tetragonal W$_{5}$Si$_{3}$(101) grown on orthorhombic LaRh(001) by ML-r2SCAN+rVV10 (remark: this method failed a lab check) → W$_{sep}$ 3.4 J/m2
AlSi/amorphous Al$_{2}$O$_{3}$ by ML-DFT-r2SCAN (remark: a learned potential made the glass; this method failed a lab check) → EWF 3.7 eV
CdSc$_{2}$O$_{4}$ (space group Cmcm), O vacancy (V$_\text{O}$) diffusion, ion charge: -2, path: the easiest by ML-r2SCAN on a learned potential's paths → activation barrier for hopping 0.9 eV
tetragonal RaSnF4 (space group P4/nmm, #129), F vacancy defect (Vac_F) by ML-DD-RSH-CAM (remark: further charges may be stable) → (+1/0) defect level above the top of the valence band 4.6 eV
BiWSbO6 (space group C2) by ML-r2SCAN+rVV10 → average electron effective mass 1.4 mₑ
BaBi3S3 (space group P4/mbm) by ML-r2SCAN+rVV10 → shear modulus G 13 GPa
KNbO3/KTa0.75Nb0.25O3 on PbSnO3(001) by an ML model of a dielectric-dependent hybrid with spin–orbit coupling (remark: this method failed a lab check) → conduction band step from KNbO$_{3}$ to KTa$_{0.75}$Nb$_{0.25}$O$_{3}$ 0.4 eV
Sr$_{2}$HfGa$_{2}$Ir$_{2}$O$_{12}$ (space group P-62m), neutral Hf vacancy, Hf-rich by ML-DFT-r2SCAN → E$_{f}$ 12.2 eV